{"formula": "rhombohedral CaHfF₆", "sg": "R-3, no. 148", "xc": "ML-DFT-r2SCAN", "heat of formation [eV/atom]": -3.9}
{"formula": "SrLuRhO4", "sg": "Imma", "xc": "ML-DFT-r2SCAN", "heat of formation [eV/atom]": -2.5}
{"formula": "rhombohedral Y₈Cu₉Ag₃Pt₁₂Au₄", "sg": "R-3m, no. 166", "xc": "ML-DFT-r2SCAN", "heat of formation [eV/atom]": -0.7}
{"formula": "monoclinic ordered Mg₂Sb₂Te₂.₅Se₂.₅", "sg": "P2/m, no. 10", "xc": "ML-DFT-r2SCAN", "heat of formation [eV/atom]": -0.7}
{"formula": "rhombohedral La₂Pt₃Ge₂", "sg": "R3m, no. 160", "xc": "ML-DFT-r2SCAN", "heat of formation [eV/atom]": -1.0}
{"formula": "triclinic Ti₁₂Ni₂₉", "sg": "P-1, no. 2", "xc": "ML-r²SCAN+U", "heat of formation [eV/atom]": -0.4}
{"formula": "Ag12Hg6PdGe5S24", "sg": "P1", "xc": "ML-r²SCANh", "heat of formation [eV/atom]": -0.3}
{"formula": "orthorhombic La₃CuGa₁₀", "sg": "Pmmm, no. 47", "xc": "ML-DFT-r2SCAN", "heat of formation [eV/atom]": -0.6}
{"formula": "rhombohedral Sc₉Co₅Te₄PdRu₆", "sg": "R3m, no. 160", "xc": "ML-DFT-r2SCAN", "heat of formation [eV/atom]": -0.6}
{"formula": "rhombohedral ordered Cd₀.₅Zn₀.₅Te₀.₅S₀.₅", "sg": "R3m, no. 160", "xc": "ML-HSE06+D3", "heat of formation [eV/atom]": -0.6}
{"formula": "Zn4Co8Ni2Ag3", "sg": "Cm", "xc": "ML-DFT-r2SCAN", "heat of formation [eV/atom]": 0.1}
{"formula": "rhombohedral Ta₂Cr₃Si", "sg": "R-3m, no. 166", "xc": "ML-DFT-r2SCAN", "heat of formation [eV/atom]": -0.3}